TaRu/Ga2AsSb(001) metal-semiconductor junction; ML-DFT-r2SCAN; interface energy: 0.48 J m-2
ordered In0.75Al1.25O3 (R3), temperature: 300; ML-DFT-r2SCAN; directionally averaged lattice thermal conductivity κl at 300 K for a monoisotopic composition (Peierls–Boltzmann equation, r2SCAN): 8.8 W/(m·K)
tetragonal Ta2Ni(110) deposited on triclinic HfZrO4(001) [baddeleyite (001)]; ML-r2SCAN+rVV10 with HSE06 band edges (remark: this method failed a lab check); barrier height ΦBn: 1.08 eV
Ru(0001) deposited on LiYF4(112); ML-r2SCAN+rVV10 with HSE06 band edges; barrier height ΦBn: 4.23 eV
ScTl4Cl5 (I4); ML-DFT-HSE06; predicted E_gap: 2.73 eV
CsNaIn2I8 (R-3); ML-r2SCAN+rVV10; conduction-band effective mass: 0.71 m0
Al4Mg7La3 (C2/m), (11-2) face; ML-DFT-r2SCAN; r²SCAN adsorption energy of H2O: -0.93 eV
crystalline W3Ag/a-Al2O3; ML-DFT-r2SCAN (remark: a learned potential made the glass); ideal work of separation with unrelaxed surfaces: 2.17 J m-2
amorphous Zr47Si26Hf24N3 oxide; ML-r2SCAN+rVV10 (remark: a learned potential made the glass); formation energy E_f: -3.43 eV per atom
MoB/ZnO(0001) metal-semiconductor junction; ML-r2SCAN with HSE06 band edges (remark: this method failed a lab check); barrier height ΦBn: -0.31 eV
Zn4VCN4 (P63mc); ML-DFT-r2SCAN; elastic shear modulus: 48.2 GPa
Ag6CaLa2 (P6/mmm); ML-DFT-r2SCAN; Drude plasma energy ħΩ_p: 4.39 eV
Rb3KMg2Sn2 (Pm); ML-DFT-r2SCAN; ε(0): 15.3
CdAlSbSe (Pmn21), Se on Sb's site, in the growth that favours it most; ML-r2SCAN+rVV10 with HSE06 band edges (remark: further charges may be stable); E_form (EF at midgap): 0.56 eV
IrSn2/CdSe(0001) metal-semiconductor junction; ML-DFT-r2SCAN; interface energy: 0.71 J m-2
In4Ag5 (P3m1); ML-DFT-r2SCAN; Drude plasma energy ħΩ_p: 6.54 eV